| crystal | symmetry | method | remark | result |
|---|---|---|---|---|
| BaCuSn2O6 | I4/mmm | ML-DFT (r2SCAN) | - | valence-band hole effective mass 4.8 m_e |
| BaHf/amorphous SiO2 | - | ML-DFT (r2SCAN) | a learned potential made the glass | unrelaxed W_ad 2.57 J m⁻² |
| amorphous P0.8Dy0.2O1.67N0.42/InP gate stack | - | ML-r2SCAN with hybrid band edges | a learned potential made the glass; this method failed a lab check; 4f levels left out | electron barrier from the semiconductor into the insulator 4.45 eV |
| (La,Yb)O_x-inserted amorphous SiO2/HfO2 (inserted cations: 50% La, 50% Yb) | - | ML-DFT (r2SCAN) | a learned potential made the glass; this method failed a lab check; the HfO2 is largely crystalline | threshold voltage shift -0.468 V |